Task: estimate the ML-r²SCAN+rVV10 with HSE06 band edges result for trigonal SiO2(10-10) on tetragonal LuVO4(100).
Answer: ΔE_v (film relative to the substrate) -0.48 eV

Task: estimate the ML-r²SCAN+rVV10 with HSE06 band edges result for pyrite-type PtAs2(100) on orthorhombic AlInN2(010) [wurtzite (10-10)].
Answer: ΔE_v (film relative to the substrate) 1.58 eV

Task: estimate the ML-r²SCAN+rVV10 with HSE06 band edges result for tetragonal SnF4(001) on orthorhombic ScAlN2(100) [wurtzite (11-20)].
Answer: ΔE_v (film relative to the substrate) -4.37 eV

Task: estimate the ML-r²SCAN+rVV10 with HSE06 band edges result for trigonal CaCd2P2(0001) on cubic BN(110).
Answer: ΔE_v (film relative to the substrate) 3.43 eV

Q: What does ML-r²SCAN+rVV10 with HSE06 band edges give for tetragonal CuGaS2(110) on cubic NaCl(110)?
A: The ΔE_v (film relative to the substrate) is 3.24 eV.

Q: What does ML-r²SCAN+rVV10 with HSE06 band edges give for γ-Mg2GeO4(110) on rhombohedral NdAlO3(01-12) (remark: 4f levels left out)?
A: The ΔE_v (film relative to the substrate) is -1.26 eV.

Q: What does ML-r²SCAN+rVV10 with HSE06 band edges give for R-3m Sb2Te3(0001) on R-3m NaHoS2(10-11) (remark: 4f levels left out)?
A: The ΔE_v (film relative to the substrate) is 1.15 eV.

Task: estimate the ML-r²SCAN+rVV10 with HSE06 band edges result for Cmc21 SrBi2Ta2O9(110) on C2/m In2Ge2O7(110), fit 2.
Answer: ΔE_v (film relative to the substrate) 0.78 eV

Task: estimate the ML-r²SCAN+rVV10 with HSE06 band edges result for P3121 AlPO4(0001) on P42/mnm CoF2(100).
Answer: ΔE_v (film relative to the substrate) -1.03 eV

Task: estimate the ML-r²SCAN+rVV10 with HSE06 band edges result for palmierite-type Ba3V2O8(0001) on cubic GaAs(111)A, coincidence cell 2.
Answer: ΔE_v (film relative to the substrate) -3.94 eV

Q: What does ML-r²SCAN+rVV10 with HSE06 band edges give for PbFCl-type LaSF(001) on tetragonal BaS3(001)?
A: The ΔE_v (film relative to the substrate) is -0.45 eV.

Task: estimate the ML-r²SCAN+rVV10 with HSE06 band edges result for rhombohedral CuInO2(01-12) on cubic GaAs(111)B.
Answer: ΔE_v (film relative to the substrate) -0.96 eV

Q: What does ML-r²SCAN+rVV10 with HSE06 band edges give for cubic InSb(110) on cubic LaN(100)?
A: The ΔE_v (film relative to the substrate) is 0.61 eV.

Q: What does ML-r²SCAN+rVV10 with HSE06 band edges give for tetragonal BAsO4(100) on cubic RbI(110)?
A: The ΔE_v (film relative to the substrate) is -4.86 eV.

Task: estimate the ML-r²SCAN+rVV10 with HSE06 band edges result for rhombohedral NaHoS2(0001) on orthorhombic InI(010) (remark: 4f levels left out).
Answer: ΔE_v (film relative to the substrate) -0.92 eV

Task: estimate the ML-r²SCAN+rVV10 with HSE06 band edges result for cubic ScPtSb(110) on trigonal CaMg2N2(0001).
Answer: ΔE_v (film relative to the substrate) 1.33 eV